Surrogate-model predictions

With surrogate r2SCAN, we obtain for migration of interstitial arsenic in SiC in F-43m (3C, charge +3) a migration energy of 3.45 eV.
With surrogate r2SCAN, we obtain for vanadium migration by the interstitial mechanism in GeO2 in P3121 (α-quartz, charge +3) a migration barrier of 0.94 eV.
Calculations on interstitial Ti diffusion in ZrO2 in P42/nmc (tetragonal, charge +2) with surrogate r2SCAN yield a migration enthalpy of 1.91 eV.
Calculations on N atom at an interstitial site carrying total charge -1 in LiTaO3 in R3c (rhombohedral) with ML-predicted r2SCAN yield a migration barrier of 0.88 eV.
With estimated r2SCAN, we obtain for Ga(i)(-1) in Y2O3 (bixbyite) a migration barrier of 0.99 eV.
With ML-r2SCAN, we obtain for Mn on B moving with a neighbouring V_B [+2] in BAs in F-43m (zinc-blende) a diffusion barrier of 3.77 eV.
With ML-HSE06, we obtain for interstitial indium diffusion in HfO2 in Pca21 (polar orthorhombic, charge +3) a migration energy of 2.17 eV.
With surrogate r2SCAN, we obtain for the interstitial Be atom [0] in zinc-blende AlAs a rate-limiting migration barrier of 0.66 eV.
Calculations on Se on interstitial sites [0] in Si (diamond-cubic) with estimated HSE06 yield a migration enthalpy of 1.51 eV.
With estimated r2SCAN, we obtain for Zr_i in charge state +1 in YOF (rhombohedral) a kinetic barrier to long-range diffusion of 1.76 eV.
Calculations on the 0 state of the W_Al-V_Al pair in Al2O3 (θ-phase) with ML-estimated r2SCAN yield a migration energy of 3.04 eV.
With ML-HSE06, we obtain for Co migration by the interstitial mechanism in GaN in P63mc (wurtzite, charge 0) a hopping barrier for long-range diffusion of 0.7 eV.
Calculations on Cl_O + V_O complex with charge +3 in La2O3 in P-3m1 (hexagonal) with ML-estimated HSE06 yield a migration enthalpy of 1.34 eV.
With ML-r2SCAN, we obtain for the Pd_C-V_C pair in TiC (rock-salt) an activation energy for migration of 4.57 eV.
With ML-estimated r2SCAN, we obtain for Cl_O with a neighbouring V_O carrying total charge +3 in ZrSiO4 (zircon-type) an activation energy for migration of 2.66 eV.
With estimated r2SCAN, we obtain for I on O moving with a neighbouring V_O, q = +1 in wurtzite BeO a long-range migration barrier of 5.15 eV.
With ML-HSE06, we obtain for the +2 state of Cr_int in zinc-blende ZnTe a migration barrier of 0.7 eV.
Calculations on P migration by the interstitial mechanism in Cu2O in Pn-3m (cuprite, charge +5) with estimated r2SCAN yield a migration barrier of 1.35 eV.
Calculations on the Ca_Ti-V_Ti pair in charge state -6 in TiO2 in P42/mnm (rutile) with ML-HSE06 yield an energy barrier for diffusion (excluding formation) of 1.85 eV.
With ML-estimated r2SCAN, we obtain for interstitial Ba atoms in charge state +2 in LaAlO3 in R-3c (rhombohedral) an energy barrier for diffusion (excluding formation) of 1.64 eV.
Calculations on Sr_int carrying total charge +2 in β-Ga2O3 with ML-predicted r2SCAN yield a rate-limiting migration barrier of 0.85 eV.